Properties predicted by machine learning for known or invented materials:

When Nb and Cl on each other's sites in monoclinic KNbOCl<sub>4</sub> in C2 (charge: 0) is calculated with ML-r²SCAN, the E<sub>f</sub> (close antisite pair) is 6.1 eV.